Predictions of a model fitted to DFT for known or invented materials (not calculations).

CaRuFeAs2 (calcium ruthenium iron arsenide) [No. 119] was studied in ML-r2SCAN, where its plasma frequency ωp equals 1.9 eV.
Within ML-r2SCAN, Zn as a dilute alloying solute in Cu [No. 225] is found to have a solution energy relative to the elemental solute of -0.3 eV.
Within ML-HSEsol, Cd3Ge2Te3Se2 [R3m] is found to have a predicted bandgap energy of 1.2 eV.
tetragonal K2MgH4(001) deposited on tetragonal AlInAs2(100) [zincblende (110)] was studied in ML-r²SCAN+rVV10 with HSE06 band edges, where its valence-band edge of K2MgH4 above that of AlInAs2 equals -1.2 eV.
LiCuSc2Se4 (lithium copper scandium selenide) [No. 6] was studied in ML-r²SCAN+rVV10, where its incompressibility equals 59 GPa.
Within ML-r²SCAN+rVV10, the TaC(100)/1L-GaSe contact is found to have a rigid work of separation of 0.6 J/m2.
Within ML-r²SCAN+rVV10, a-Si0.69Al0.31O1.06N0.52 (remark: a learned potential made the glass) is found to have a gravimetric density of 2.8 g/cm3.
Ac2Sn5AsRh5 [No. 131] was studied in ML-PBEsol, where its intrinsic resistivity at 300 K equals 44 μΩ-cm.